These calculated values have been blurred a little, so none is exact

monoclinic HfO$_{2}$ (space group P2$_{1}$/c), hafnium-site scandium next to the oxygen vacancy
functional: approximate DFT-HSE06
remark: at or just beyond a band edge in HSE06
triple acceptor level (-3/-2) above E$_{v}$: 6.06 eV

4H-SiC (space group P63mc), Ge on Si's site next to interstitial O
functional: approximate DFT-HSE06
binding energy E$_{b}$ (positive if bound) for neutral pair from neutral constituents: -0.38 eV

theta-Al$_{2}$O$_{3}$, aluminum-site magnesium
functional: approximate DFT-HSE06
acceptor level (-1/0) above E$_{v}$: 0.29 eV

wurtzite GaN (space group P63mc), Cd on Ga's site next to interstitial Ga
functional: approximate DFT-HSE06
binding energy E$_{b}$ (positive if bound) for Cd$_{Ga}^{-1}$ + Ga$_{i}^{+1}$ ⇌ (Cd$_{Ga}$-Ga$_{i}$)$^{0}$: 0.58 eV

monoclinic HfZrO$_{4}$ (space group Pc), hafnium-site titanium next to hydrogen in an interstitial position, ordered alloy
functional: approximate DFT-HSE06
transition level (-2/0) above E$_{v}$: 4.36 eV

monoclinic Ga$_{2}$O$_{3}$, oxygen-site fluorine next to hydrogen in an interstitial position
functional: approximate DFT-HSE06
transition level (0/+2) above E$_{v}$: 3.49 eV

diamond cubic Si (space group Fd-3m), carbon in an interstitial position next to hydrogen in an interstitial position
functional: approximate DFT-HSE06
binding energy E$_{b}$ (positive if bound) for C$_{i}^{0}$ + H$_{i}^{+1}$ ⇌ (C$_{i}$-H$_{i}$)$^{+1}$: 2.01 eV